Machine-learning estimates, not calculations

Task: estimate the surrogate HSE06 result for a nearest-neighbor pair of strontium on the hafnium site and substitutional arsenic on the hafnium sublattice in monoclinic HfO2 [P21/c].
Answer: pair binding energy for a Fermi level at the host's own trapped hole's level 0.43 eV

Q: What does ML-predicted HSE06 give for a missing C atom next to a Mn interstitial in 4H-SiC [P63mc]?
A: The binding energy (positive if they attract) (between neutral defects) is 3.48 eV.

Q: What does estimated HSE06 give for the Y_Al substitutional defect and the F interstitial on neighbouring sites in α-Al2O3?
A: The pair binding energy (Y_Al(0) + F_i(+1) → Y_Al–F_i(+1)) is 0.74 eV.